{"compound": "amorphous As25Se75", "method": "ML-r2SCAN", "remark": "a learned potential made the glass", "dielectric constant κ (static)": 9.9}
{"compound": "amorphous Bi85Ta15 oxide", "method": "ML-r2SCAN", "remark": "a learned potential made the glass", "dielectric constant κ (static)": 27.6}